Machine-learning estimates, not calculations

Task: estimate the ML-predicted HSE result for a Zn_{Ge}-V_{Ge} pair in diamond-cubic Ge (remark: shallow levels aren't counted).
Answer: (-1/-2) defect level above the top of the valence band 0.29 eV

Q: What does surrogate HSE give for a Cu_{Zr}-La_{Hf} pair in monoclinic ZrHfO4 (No. 7) (an ordered alloy) (remark: shallow levels aren't counted)?
A: The (+2/+1) defect level above the top of the valence band is 0.45 eV.